Surrogate-model predictions

compound  symmetry  system  functional  result
2H-WS2  P63/mmc  Al on W's site next to F on S's site  surrogate HSE06  binding energy (positive if they attract) (between neutral defects) 2.13 eV
rutile SnO2  P42/mnm  Fe on Sn's site next to interstitial Co  ML-estimated HSE06  binding energy (positive if they attract) (Fe_Sn(0) + Co_i(+2) → Fe_Sn–Co_i(+2)) 0.39 eV
α-Al₂O₃  -  pair made of S at the O position and an interstitial F atom (S_O–Fᵢ)  ML-estimated HSE06  binding energy (positive if they attract) (S_O(+4) + F_i(+1) → S_O–F_i(+5)) 1.99 eV
ZrHfO₄  Pc, No. 7  pair made of C at the Zr position and S at the O position (CZr–SO), modeled as an ordered alloy  ML-HSE06  binding energy (positive if they attract) (C_Zr(0) + S_O(+4) → C_Zr–S_O(+4)) 3.89 eV
monoclinic HfO2  P21/c  Sc on Hf's site next to interstitial Na  estimated HSE06  binding energy (positive if they attract) (Sc_Hf(0) + Na_i(+1) → Sc_Hf–Na_i(+1)) 0.3 eV
β-Ga₂O₃  -  pair made of W at the Ga position and an interstitial F atom (W_Ga–Fᵢ)  ML-estimated HSE06  binding energy (positive if they attract) (Fermi level at mid-gap) 1.17 eV
alpha-quartz SiO2  P3221  B on Si's site next to I on O's site  ML-HSE06  binding energy (positive if they attract) (B_Si(-1) + I_O(0) → B_Si–I_O(-1)) 1.09 eV
bixbyite In2O3  Ia-3  F on O's site next to Na on In's site  ML-HSE06  binding energy (positive if they attract) (Fermi level at the host's own trapped hole's level) 0.54 eV
baddeleyite (ZrO₂)  -  pair made of In at the Zr position and an interstitial Fe atom (In_Zr–Feᵢ)  ML-predicted HSE06  binding energy (positive if they attract) (In_Zr(-1) + Fe_i(-1) → In_Zr–Fe_i(-2)) 0.17 eV
diamond cubic Si  Fd3̄m, No. 227  pair made of substitutional Al and substitutional Ga (AlSi–GaSi)  ML-predicted HSE06  binding energy (positive if they attract) (Al_Si(-1) + Ga_Si(-1) + 2 h⁺ → Al_Si–Ga_Si(0)) 0.6 eV
4H-SiC  -  pair made of Bi at the Si position and an interstitial H atom (Bi_Si–Hᵢ)  ML-HSE06  binding energy (positive if they attract) (Bi_Si(+1) + H_i(+1) → Bi_Si–H_i(+2)) -0.29 eV
wurtzite AlN  P6₃mc, No. 186  pair made of As at the N position and S at the N position (AsN–SN)  surrogate HSE06  binding energy (positive if they attract) (between neutral defects) 0.08 eV
2H-MoS2  P63/mmc  C on S's site next to interstitial K  ML-estimated HSE06  binding energy (positive if they attract) (between neutral defects) 1.54 eV
HfSiO4  I41/amd  Nb on Si's site next to interstitial Fe  estimated HSE06  binding energy (positive if they attract) (Nb_Si(+1) + Fe_i(+4) → Nb_Si–Fe_i(+5)) -1.23 eV
zinc-blende GaSb  -  pair made of Be at the Ga position and an interstitial O atom (Be_Ga–Oᵢ)  ML-HSE06  binding energy (positive if they attract) (Be_Ga(-1) + O_i(0) → Be_Ga–O_i(-1)) 0.33 eV
beta-Si3N4  P63/m  C on Si's site next to Se on N's site  estimated HSE06  binding energy (positive if they attract) (C_Si(0) + Se_N(+1) → C_Si–Se_N(+1)) 1.46 eV